Learned estimates of DFT results for real and hypothetical materials (not simulated directly):

ML-r2SCAN with HSE06 band edges predicts that Ni on Zn's site in Zn2GeSiP4 (space group I-4) (remark: further charges may be stable) has a (0/+1) defect level above the top of the valence band of 0.21 eV.

ML-r2SCAN+rVV10 predicts that antimony selenobromide (SbSeBr) (space group Pnma) (remark: without LO-TO splitting) has a highest Γ-point phonon frequency of 231 cm-1.

ML-HSE06 hybrid DFT predicts that CoScF6(11-20) (space group R-3) (from the bulk band edges) has an ionization potential (IP) of 11.74 eV.

ML-r2SCAN+rVV10 with HSE06 band edges gives Fd-3m LaMg2(111) on P2/c NiWO4(010) (remark: this method failed a lab check) an electron injection barrier of 0.49 eV.

ML-r2SCAN with HSE06 band edges gives a Sr atom occupying a Cs lattice site in CsSc3Zr2N6 (space group P63/mmc) (remark: further charges may be stable) an acceptor ionization energy (-1/0) of 1.66 eV.

ML-HSE06 with spin–orbit coupling predicts that GaSb/In0.6875Al0.3125As0.1875Sb0.8125, coherently strained to (110)-oriented GaAs0.375Sb0.625 (remark: this method failed a lab check) has a CBO (In0.6875Al0.3125As0.1875Sb0.8125 − GaSb) of -0.21 eV.

ML-r2SCAN meta-GGA gives Tm(SO3)F (space group P21/c) a G-modulus of 52 GPa.

ML-r2SCAN meta-GGA predicts that Lu2O2(O2) (space group C2/m) has a G-modulus of 76 GPa.